Surrogate-model predictions

Q: What does surrogate r2SCAN+rVV10 give for P-6m2 ZrTe(11-20) on Im-3m W(110)?
A: The work of separation is 2.61 J/m².

Q: What does surrogate r2SCAN+rVV10 give for P6/mmm ScB2(11-20) on Pm-3m VRh3(100)?
A: The work of separation is 4.56 J/m².

Q: What does surrogate r2SCAN+rVV10 give for an I4$_{1}$/a CaWO$_{4}$(112)/P3$_{2}$21 SiO$_{2}$(01$\bar{1}$1) junction?
A: The work of separation is 1.33 J/m².

Task: estimate the surrogate r2SCAN+rVV10 result for a Fd$\bar{3}$m HfMo$_{2}$(111)/Fm$\bar{3}$m SnTe(111) junction (remark: this method failed a lab check: work of separation).
Answer: work of separation 2.72 J/m²

Task: estimate the surrogate r2SCAN+rVV10 result for Cmc21 MoP2(010) on Pm-3m CsHgF3(110) (remark: this method failed a lab check: work of separation).
Answer: work of separation 1.09 J/m²

Task: estimate the surrogate r2SCAN+rVV10 result for R-3m SrNiF6(11-20) on P-4m2 InGaSb2(001) [zincblende (100)].
Answer: work of separation 1.74 J/m²

Q: What does surrogate r2SCAN+rVV10 give for the Ru(0001)/TiO$_{2}$(100) (rutile structure) interface (remark: this method failed a lab check: a work of adhesion's change between two substrates)?
A: The work of separation is 1.32 J/m².

Task: estimate the surrogate r2SCAN+rVV10 result for a P4/nmm ZrSiS(001)/Cc Cu$_{2}$SiS$_{3}$(010) junction (remark: this method failed a lab check: work of separation).
Answer: work of separation 0.54 J/m²

Q: What does surrogate r2SCAN+rVV10 give for an I4$_{1}$/amd Sn(110)/Pm$\bar{3}$m YB$_{6}$(110) junction?
A: The work of separation is 1.54 J/m².

Task: estimate the surrogate r2SCAN+rVV10 result for a Pmmn TaNi$_{3}$(001)/I4/mmm WSi$_{2}$(101) junction.
Answer: work of separation 4.47 J/m²

Task: estimate the surrogate r2SCAN+rVV10 result for Pm-3m PrMg(100) on Cmcm ScGe2(010).
Answer: work of separation 2.83 J/m²

Q: What does surrogate r2SCAN+rVV10 give for Mo(110) on Al2O3(11−20) (corundum structure) (remark: this method failed a lab check: a work of adhesion's change between two substrates)?
A: The work of separation is 2.11 J/m².

Q: What does surrogate r2SCAN+rVV10 give for I4/mmm TiAl3(101) on R-3m B(11-20) (remark: this method failed a lab check: work of separation)?
A: The work of separation is 3.54 J/m².

Task: estimate the surrogate r2SCAN+rVV10 result for the Hf(0001)/YAlO$_{3}$(100) (orthorhombic perovskite structure) interface (remark: this method failed a lab check: a work of adhesion's change between two substrates).
Answer: work of separation 2.26 J/m²

Q: What does surrogate r2SCAN+rVV10 give for a P6/mmm NbAu$_{2}$(11$\bar{2}$0)/Im$\bar{3}$m Cr(111) junction?
A: The work of separation is 3.64 J/m².

Task: estimate the surrogate r2SCAN+rVV10 result for a Pm$\bar{3}$n Nb$_{3}$Sn(110)/P6$_{3}$/mmc Ti$_{3}$AlC$_{2}$(0001) junction.
Answer: work of separation 4 J/m²

Q: What does surrogate r2SCAN+rVV10 give for Pbam Ti9Se2(010) on Pnma TiSi(001)?
A: The work of separation is 3.31 J/m².

Q: What does surrogate r2SCAN+rVV10 give for a Pm$\bar{3}$m PrB$_{6}$(111)/P$\bar{3}$m1 Ti$_{2}$O(0001) junction?
A: The work of separation is 3.91 J/m².

Q: What does surrogate r2SCAN+rVV10 give for a P$\bar{3}$m1 SrMg$_{2}$N$_{2}$(10$\bar{1}$1)/Fd$\bar{3}$m Si(100) junction?
A: The work of separation is 1.27 J/m².

Task: estimate the surrogate r2SCAN+rVV10 result for an I$\bar{4}$ Ni$_{3}$P(100)/Fm$\bar{3}$m Li$_{2}$Se(110) junction (remark: this method failed a lab check: work of separation).
Answer: work of separation 1.15 J/m²

Task: estimate the surrogate r2SCAN+rVV10 result for P63/mmc Er(0001) on P6/mmm YCu5(10-10).
Answer: work of separation 3.03 J/m²

Task: estimate the surrogate r2SCAN+rVV10 result for Fm-3m TbTe(100) on Fm-3m HgF2(100) (remark: this method failed a lab check: work of separation).
Answer: work of separation 3.25 J/m²

Task: estimate the surrogate r2SCAN+rVV10 result for Im-3m Mo(110) on I41/amd LuVO4(100) (remark: this method failed a lab check: work of separation).
Answer: work of separation 1.35 J/m²

Q: What does surrogate r2SCAN+rVV10 give for P63/mmc Os(0001) on Pm-3m ThRh3(110)?
A: The work of separation is 4.67 J/m².

Task: estimate the surrogate r2SCAN+rVV10 result for P63/mmc Ta4AlC3(0001) on Pm-3m SmRh(100).
Answer: work of separation 4.62 J/m²

Task: estimate the surrogate r2SCAN+rVV10 result for a P6$_{3}$/mmc V$_{2}$AlC(0001)/Fd$\bar{3}$m ZnAl$_{2}$O$_{4}$(111) junction (remark: this method failed a lab check: work of separation).
Answer: work of separation 3.41 J/m²

Q: What does surrogate r2SCAN+rVV10 give for the Mo(110)/TiAl-terminated Ti$_{3}$AlN(111) (antiperovskite structure) interface (remark: this method has passed no lab check, and failed one on pairs that react)?
A: The work of separation is 5.15 J/m².

Q: What does surrogate r2SCAN+rVV10 give for a C2/m Pt$_{3}$Si(11$\bar{1}$)/P6/mmm ThNi$_{2}$(10$\bar{1}$0) junction?
A: The work of separation is 3.97 J/m².

Q: What does surrogate r2SCAN+rVV10 give for a R$\bar{3}$m YOF(01$\bar{1}$2)/P$\bar{6}$m2 GaSe(0001) junction?
A: The work of separation is 0.42 J/m².

Q: What does surrogate r2SCAN+rVV10 give for a P4$_{2}$/mnm V$_{8}$N(100)/Fm$\bar{3}$m LaMg$_{3}$(110) junction?
A: The work of separation is 2.98 J/m².

Q: What does surrogate r2SCAN+rVV10 give for a Pnma Ir$_{2}$Si(010)/P6$_{3}$/mcm Hf$_{5}$Ge$_{3}$(10$\bar{1}$0) junction?
A: The work of separation is 5.36 J/m².

Task: estimate the surrogate r2SCAN+rVV10 result for Pm-3m BaMoO3(111) on Im-3m V(100).
Answer: work of separation 3.29 J/m²